Output of a DFT surrogate (not calculations):

Calculations on a-Ge$_{26}$Sb$_{29}$Se$_{26}$S$_{19}$ with ML-r2SCAN with HSE06's shift (remark: a learned potential made the glass; this method failed a lab check) yield an estimated E$_{Tauc}$ of 0.75 eV.
With ML-r2SCAN with HSE06's shift, we obtain for amorphous 56.2La$_{2}$O$_{3}$–43.8SiO$_{2}$ (mol%) (remark: a learned potential made the glass; this method failed a lab check) an estimated E$_{Tauc}$ of 5.54 eV.
Calculations on 1L α-In$_{2}$Se$_{3}$ (octahedral In down) on a graphite electrode with ML-r2SCAN+rVV10 yield a work of adhesion W$_{adh}$ for rigid separation of 0.32 J/m².
With ML-r2SCAN+rVV10, we obtain for amorphous 63MgO–10.5Bi$_{2}$O$_{3}$–17.7SiO$_{2}$–8.8HfO$_{2}$ (mol%) (remark: a learned potential made the glass) a Young's modulus of elasticity of 98 GPa.
With ML-hybrid DFT (HSE06), we obtain for gallium borate(01-18) surface (R-3c) (from the bulk band edges) an IP of 9.39 eV.
With ML-HSE06 with spin–orbit coupling, we obtain for the In$_{x}$Ga$_{1-x}$Sb (x = 0.3125)–In$_{x}$Al$_{1-x}$Sb (x = 0.25) heterointerface, strained to GaSb (001) (remark: this method failed a lab check) a conduction band offset of In$_{0.25}$Al$_{0.75}$Sb with respect to In$_{0.3125}$Ga$_{0.6875}$Sb of 0.56 eV.
Calculations on HfTi$_{2}$NiIr$_{2}$Al$_{3}$(115) surface (Amm2) with ML-DFT (r2SCAN) yield a work function φ of 4.40 eV.
With ML-r2SCAN+rVV10, we obtain for CoSn(10-10) (P6/mmm) on top of Ba$_{2}$NF(10-14) (R-3m) (remark: this method failed a lab check) a work of separation W$_{sep}$ of 1.45 J/m².
With ML-r2SCAN+rVV10, we obtain for InCaSe$_{3}$ (P-31m) a formation energy of -1.12 eV per atom.
Calculations on amorphous Y0.7Ti0.3O1.65 on Ge with ML-r2SCAN with hybrid band edges (remark: a learned potential made the glass; this method failed a lab check) yield an electron injection barrier of 2.24 eV.
With ML-DFT (r2SCAN), we obtain for one cobalt and one molybdenum atom with their lattice sites swapped in Ta$_{3}$Mo$_{12}$Co (Pm-3m) (charge: 0) a formation energy of a pair of neighbouring anti-site defects of 0.84 eV.
With an ML model of a learned potential, we obtain for a-Si$_{0.84}$Mg$_{0.16}$O$_{1.079}$N$_{0.508}$ a ρ$_{mass}$ of 2.62 g/cc.